{"formula": "rhombohedral NaLi₆NbO₆", "sg": "R3̄m", "xc": "ML-r2SCAN meta-GGA", "mh* (ab plane) [m₀]": 1.50}
{"formula": "trigonal Ca₃Al₂HfO₈", "sg": "P3̄m1", "xc": "ML-r2SCAN meta-GGA", "mh* (ab plane) [m₀]": 3.5}
{"formula": "tetragonal In₂GeTe₄", "sg": "I4̄", "xc": "ML-r²SCAN+rVV10", "mh* (ab plane) [m₀]": 0.64}
{"formula": "tetragonal MgCu₂F₆", "sg": "P4₂/mnm", "xc": "ML-r2SCAN meta-GGA", "mh* (ab plane) [m₀]": 12.7}
{"formula": "tetragonal Tl₅Te₂Br", "sg": "I4/mcm", "xc": "ML-r²SCAN+rVV10", "mh* (ab plane) [m₀]": 0.251}
{"formula": "hexagonal ScSmH₂Te₂", "sg": "P6̄m2", "xc": "ML-r2SCAN meta-GGA", "mh* (ab plane) [m₀]": 0.211}
{"formula": "tetragonal KMn₄F₅", "sg": "I4/m", "xc": "ML-r2SCAN meta-GGA", "mh* (ab plane) [m₀]": 8.7}
{"formula": "Rb2CO3", "sg": "P63/mmc", "xc": "ML-r2SCAN meta-GGA", "mh* (ab plane) [m₀]": 3.6}